{"compound": "Fe₄PtAl₅", "space_group": "#83", "system": "(120) surface plane", "method": "ML-r2SCAN", "surface energy σ [J m⁻²]": 1.84}